Estimates from a network trained on simulations for real and hypothetical materials (not first-principles results)

Crystal & Symmetry & System & Method & Remark & Ionisation energy [eV] \\
\hline
orthorhombic Ag1 Rb1 S1 (100) & Ccc2, No. 37 & - & ML-r2SCAN & - & 3.92 \\
hexagonal Bi1 Br3 Se1 Sr1 (10-10) & P-62c, No. 190 & - & ML-r2SCAN+rVV10 & - & 6.42 \\
orthorhombic Mg2 N4 Pb1 Ti1 (010) & Pmn21, No. 31 & - & ML-r2SCAN+rVV10 & - & 5.16 \\
Zn4Br2O9 & P21/m & (001) surface & ML-r2SCAN+U & - & 6.85 \\
monoclinic Cu2 O8 Sr3 (100) & C2/m, No. 12 & - & ML-r2SCAN+U+rVV10 & - & 5.02 \\
tetragonal Au2 S4 Sr1 Te1 (103) & I41/amd, No. 141 & - & ML-r2SCAN & - & 5.33 \\
B2NP & Cmmm & (010) surface & ML-r2SCAN & - & 5.06 \\
rhombohedral ordered Rb4CI1.5Br1.5 (0001) & R-3m, No. 166 & - & ML-r2SCAN & - & 4.25 \\
rhombohedral caesium aluminate (01-12) & R-3m, No. 166 & - & ML-r2SCAN+U & - & 3.07 \\
K3AgSn4 & Pmmn & (001) surface & ML-r2SCAN+rVV10 & - & 2.74 \\
monoclinic C12H8Cl4N2 (100) & C2/c, No. 15 & - & ML-r2SCAN+rVV10 & - & 5.62 \\
orthorhombic ordered ZnBeSe1.5S0.5 (101) & Pmn21, No. 31 & - & ML-r2SCAN & - & 6.23 \\
monoclinic Al2 O7 Si2 (001) & C2/m, No. 12 & - & ML-r2SCAN & - & 8.11 \\
Zr2FeAu3O6 & C2/m & (100) surface & ML-r2SCAN+U & - & 5.09 \\
monoclinic Ca1 Fe2 O12 Si4 (201) & C2, No. 5 & - & ML-r2SCAN+U & - & 6.87 \\
orthorhombic Al1 Cr1 Li3 O5 (120) & Pna21, No. 33 & - & ML-r2SCAN & - & 3.87 \\
monoclinic lead niobate (001) & C2/c, No. 15 & - & ML-r2SCAN & - & 6.81 \\
orthorhombic Ba1 O3 Sn2 (010) & Immm, No. 71 & - & ML-r2SCAN & - & 4.08 \\
rhombohedral Al1 Be1 Mg1 S5 Sc1 (11-20) & R3m, No. 160 & - & ML-r2SCAN+rVV10 & - & 6.05 \\
tetragonal O20 Sb12 Ti1 (110) & I-4, No. 82 & - & ML-r2SCAN & - & 5.66 \\
Er2CdS4 & Fd-3m & (311) surface & ML-r2SCAN+rVV10 & 4f levels left out & 5.35 \\
Nd4Si2O7S3 & I41/amd & (105) surface & ML-r2SCAN & 4f levels left out & 5.38 \\
Sn4Se7 & C2 & (100) surface & ML-r2SCAN & - & 5.62 \\
orthorhombic O7 Pt3 Zn1 (001) & Pnma, No. 62 & - & ML-r2SCAN+U & - & 6.77 \\
triclinic In1 K3 S4 (01-1) & P-1, No. 2 & - & ML-r2SCAN & - & 4.14 \\
ZnHfTeO6 & Pna21 & (010) surface & ML-r2SCAN & - & 7.44 \\
rhombohedral Cd3 O6 P2 (10-14) & R-3c, No. 167 & - & ML-r2SCAN & - & 5.62 \\
trigonal disodium selenide (0001) & P-3m1, No. 164 & - & ML-r2SCAN+rVV10 & - & 3.77 \\
Ca2SnBr6 & R-3m & (0001) surface & ML-r2SCAN+rVV10 & - & 6.73 \\
rhombohedral Ni1 O2 Zn1 (0001) & R-3m, No. 166 & - & ML-r2SCAN+U & - & 4.91 \\
hexagonal strontium carbodiimide (0001) & P63/mmc, No. 194 & - & ML-r2SCAN & - & 4.37 \\
rhombohedral Hg2 Li2 O3 (10-14) & R-3m, No. 166 & - & ML-r2SCAN & - & 5.41 \\